Surrogate-model predictions

## α-Al2O3 (R-3c, #167), complex of a vanadium interstitial defect and Zr on the Al site
ML-predicted HSE results
remark: shallow levels aren't counted
(1+/0) donor level above the valence band: 5.85 eV

## diamond cubic Si (Fd-3m), interstitial C next to interstitial Co
ML-estimated HSE results
remark: shallow levels aren't counted
(0/1-) acceptor level above the valence band: 0.87 eV

## wurtzite GaN (P63mc), C on N's site next to interstitial Fe
ML-estimated HSE results
remark: shallow levels aren't counted
(1+/0) donor level above the valence band: 1.86 eV

## zincblende GaP (F-43m, #216), complex of a H interstitial defect and Mo on the Ga site
ML-estimated HSE results
remark: shallow levels aren't counted
(1-/2-) double acceptor level above the valence band: 2.17 eV

## rutile SnO2, complex of a F interstitial defect and Be on the Sn site
ML-estimated HSE results
remark: shallow levels aren't counted
(2-/3-) triple acceptor level above the valence band: 2.48 eV

## rocksalt MgO, complex of I on the O site and As on the O site
ML-predicted HSE results
remark: shallow levels aren't counted
(3+/2+) triple donor level above the valence band: 0.93 eV

## HfO2 (Pca21), Te on O's site next to Ti on Hf's site
ML-estimated HSE results
remark: shallow levels aren't counted
(1-/2-) double acceptor level above the valence band: 5.16 eV

## Ge-I, complex of a Fe interstitial defect and a substitutional Ga atom
ML-predicted HSE results
remark: shallow levels aren't counted
(1+/0) donor level above the valence band: 0.06 eV

## monoclinic ZrO2 (P2_1/c, #14), complex of Te on the O site and Ta on the Zr site
estimated HSE results
remark: shallow levels aren't counted
(1+/0) donor level above the valence band: 4.4 eV

## bixbyite In2O3 (Ia-3), As on O's site next to S on O's site
ML-predicted HSE results
remark: shallow levels aren't counted
(7+/5+) transition level above the valence band: 0.51 eV

## cubic GaSb, complex of the Ga vacancy and Sn on the Ga site
ML-HSE results
remark: shallow levels aren't counted
(1-/2-) double acceptor level above the valence band: 0.22 eV

## alpha-quartz SiO2 (P3_221, #154), complex of a N interstitial defect and an O-on-Si antisite defect
ML-HSE results
remark: shallow levels aren't counted
(1+/0) donor level above the valence band: 2.31 eV

## anatase TiO2 (I4_1/amd, #141), complex of Sc on the Ti site and Be on the Ti site
ML-estimated HSE results
remark: shallow levels aren't counted
(1-/3-) transition level above the valence band: 1.52 eV

## zincblende GaAs, complex of a Li interstitial defect and Se on the As site
estimated HSE results
remark: shallow levels aren't counted
(2+/0) transition level above the valence band: 1.2 eV

## HfZrO4 (Pc, #7), complex of Mn on the Hf site and Ga on the Hf site, an ordered alloy
estimated HSE results
remark: shallow levels aren't counted
(2-/3-) triple acceptor level above the valence band: 3.02 eV

## hexagonal La2O3 (P-3m1), Ni on La's site next to interstitial O
surrogate HSE results
remark: shallow levels aren't counted
(2+/1+) double donor level above the valence band: 0.79 eV

## wurtzite AlN, complex of a C interstitial defect and W on the Al site
ML-estimated HSE results
remark: shallow levels aren't counted
(1-/2-) double acceptor level above the valence band: 5.16 eV

## rutile GeO2, complex of a H interstitial defect and a Cu interstitial defect
ML-estimated HSE results
remark: shallow levels aren't counted
(1+/0) donor level above the valence band: 3.43 eV

## Si2N2O (Cmc2_1, #36), complex of a F interstitial defect and Sc on the Si site
ML-estimated HSE results
remark: shallow levels aren't counted
(0/1-) acceptor level above the valence band: 1.45 eV

## 2H-MoS2 (P6_3/mmc, #194), complex of a H interstitial defect and Sr on the Mo site
ML-HSE results
remark: shallow levels aren't counted
(0/1-) acceptor level above the valence band: 0.3 eV

## 3C-SiC, complex of a Cl interstitial defect and Pt on the Si site
surrogate HSE results
remark: shallow levels aren't counted
(1+/0) donor level above the valence band: 0.63 eV

## ceria (CeO2) (Fm-3m), Ti on Ce's site next to interstitial Mn
surrogate HSE results
remark: shallow levels aren't counted
(6+/5+) transition level above the valence band: 0.32 eV

## cubic Y2O3 (Ia-3), Mg on Y's site next to a vacancy of O
ML-predicted HSE results
remark: shallow levels aren't counted
(0/1-) acceptor level above the valence band: 4.72 eV

## diamond (C), complex of a substitutional Sc atom and a substitutional N atom
surrogate HSE results
remark: shallow levels aren't counted
(1+/0) donor level above the valence band: 0.76 eV

## HfSiO4 (I4_1/amd, #141), complex of an O self-interstitial and Al on the Si site
estimated HSE results
remark: shallow levels aren't counted
(0/1-) acceptor level above the valence band: 1.56 eV

## fluorite CaF2, complex of a H interstitial defect and N on the F site
ML-HSE results
remark: shallow levels aren't counted
(4+/3+) transition level above the valence band: 1.23 eV

## h-BN (P6_3/mmc, #194), complex of P on the N site and In on the B site
estimated HSE results
remark: shallow levels aren't counted
(2+/1+) double donor level above the valence band: 1.22 eV

## zincite (ZnO), complex of Ti on the Zn site and In on the Zn site
ML-HSE results
remark: shallow levels aren't counted
(3+/2+) triple donor level above the valence band: 1.86 eV